Estimated by a model fitted to DFT

α-Tl(0001)/cubic BaZrO3(100) interface by surrogate r²SCAN+rVV10 (remark: this method failed a lab check: work of separation) → work of separation per unit area 0.61 J/m²
orthorhombic Nd2S3(101)/rhombohedral Sr2NI(10-14) interface by surrogate r²SCAN+rVV10 → work of separation per unit area 0.95 J/m²
hexagonal close-packed Os(0001)/AlB2-type ThNi2(0001) interface by surrogate r²SCAN+rVV10 → work of separation per unit area 4.62 J/m²
P42/mnm IrO2(101) on P63mc CuI(10-10) by surrogate r²SCAN+rVV10 (remark: this method failed a lab check: work of separation) → work of separation per unit area 0.75 J/m²